the cubic TiCoSb(100)/α-ZnAl2S4(110) interface was studied in ML-r2SCAN+rVV10 with HSE06 band edges, where its E_v(TiCoSb) - E_v(ZnAl2S4) equals 1.59 eV.
the cubic SiC2N4(110)/cubic GaSb(110) interface was studied in ML-r2SCAN+rVV10 with HSE06 band edges, where its E_v(SiC2N4) - E_v(GaSb) equals -2.61 eV.
the cubic GaP(110)/cubic GaAs(110) interface was studied in ML-r2SCAN+rVV10 with HSE06 band edges, where its E_v(GaP) - E_v(GaAs) equals -0.49 eV.
Within ML-r2SCAN+rVV10 with HSE06 band edges, the tetragonal CuAlS2(101)/rhombohedral YOF(0001) interface is found to have an E_v(CuAlS2) - E_v(YOF) of 2.67 eV.
the tetragonal Bi2O2Se(112)/orthorhombic AlInN2(010) [wurtzite (10-10)] interface was studied in ML-r2SCAN+rVV10 with HSE06 band edges, where its E_v(Bi2O2Se) - E_v(AlInN2) equals 0.62 eV.
the rock-salt MgO(100)/tetragonal SmSF(001) interface was studied in ML-r2SCAN+rVV10 with HSE06 band edges (remark: 4f levels left out), where its E_v(MgO) - E_v(SmSF) equals 0.54 eV.
the monoclinic TiS3(10-1)/cubic InP(110) interface, coincidence cell 2 was studied in ML-r2SCAN+rVV10 with HSE06 band edges, where its E_v(TiS3) - E_v(InP) equals 0.24 eV.
the orthorhombic MoO3(100)/tetragonal CuGaSe2(101) interface was studied in ML-r2SCAN+rVV10 with HSE06 band edges, where its E_v(MoO3) - E_v(CuGaSe2) equals -2.48 eV.
Within ML-r2SCAN+rVV10 with HSE06 band edges, the cubic Rb3AuO(100)/orthorhombic Sb2Se3(101) interface is found to have an E_v(Rb3AuO) - E_v(Sb2Se3) of 0.39 eV.
the tetragonal BaSrTi2O6(110) [perovskite (100)]/hexagonal CdS(10-10) interface was studied in ML-r2SCAN+rVV10 with HSE06 band edges, where its E_v(BaSrTi2O6) - E_v(CdS) equals -1.35 eV.
the hexagonal Al5C3N(0001)/hexagonal perovskite Ba5Ta4O15(0001) interface was studied in ML-r2SCAN+rVV10 with HSE06 band edges, where its E_v(Al5C3N) - E_v(Ba5Ta4O15) equals 3.05 eV.
the orthorhombic Ba2ZnSb2(011)/trigonal SnSe2(0001) interface was studied in ML-r2SCAN+rVV10 with HSE06 band edges, where its E_v(Ba2ZnSb2) - E_v(SnSe2) equals 1.08 eV.
Within ML-r2SCAN+rVV10 with HSE06 band edges, R-3c Al2O3(11-23) on R-3m RbPrO2(10-14) (remark: 4f levels left out) is found to have an E_v(Al2O3) - E_v(RbPrO2) of -0.66 eV.
Within ML-r2SCAN+rVV10 with HSE06 band edges, the hexagonal BeO(0001)A/orthorhombic FeSe2(101) interface is found to have an E_v(BeO) - E_v(FeSe2) of -3.40 eV.
the cubic Si(111)/hexagonal Na3P(0001) interface was studied in ML-r2SCAN+rVV10 with HSE06 band edges, where its E_v(Si) - E_v(Na3P) equals 0.51 eV.
Within ML-r2SCAN+rVV10 with HSE06 band edges, C2/m Al2O3(100) on Pnma InSbS3(001) is found to have an E_v(Al2O3) - E_v(InSbS3) of -1.23 eV.
Within ML-r2SCAN+rVV10 with HSE06 band edges, the orthorhombic GeSe(100)/cubic GaP(110) interface is found to have an E_v(GeSe) - E_v(GaP) of 0.28 eV.
Within ML-r2SCAN+rVV10 with HSE06 band edges, the cubic GeTe(100)/hexagonal Ba4Ta2O9(0001) interface is found to have an E_v(GeTe) - E_v(Ba4Ta2O9) of 0.81 eV.
the cubic YN(100)/orthorhombic KNbO3(100) interface was studied in ML-r2SCAN+rVV10 with HSE06 band edges, where its E_v(YN) - E_v(KNbO3) equals 2.73 eV.
Within ML-r2SCAN+rVV10 with HSE06 band edges, the orthorhombic AlInN2(100) [wurtzite (11-20)]/cubic CeO2(110) interface is found to have an E_v(AlInN2) - E_v(CeO2) of 1.74 eV.
the tetragonal ZrO2(101)/orthorhombic SrV2O6(100) interface was studied in ML-r2SCAN+rVV10 with HSE06 band edges, where its E_v(ZrO2) - E_v(SrV2O6) equals 2.56 eV.
Within ML-r2SCAN+rVV10 with HSE06 band edges, the hexagonal BN(0001)/rhombohedral GaF3(0001) interface is found to have an E_v(BN) - E_v(GaF3) of 5.82 eV.
the cubic K2O(110)/cubic AlAs(111)A interface was studied in ML-r2SCAN+rVV10 with HSE06 band edges, where its E_v(K2O) - E_v(AlAs) equals -1.45 eV.
Within ML-r2SCAN+rVV10 with HSE06 band edges, the γ-Li3PO4(100)/orthorhombic CoAsS(010) interface is found to have an E_v(Li3PO4) - E_v(CoAsS) of -1.86 eV.